ML-r²SCAN+rVV10 gives a-Sn–Al–O (27.9 at.% Sn, 6.5 at.% Al and 65.6 at.% O) (remark: a learned potential made the glass) a mass per unit volume of 6.1 g/cm^3.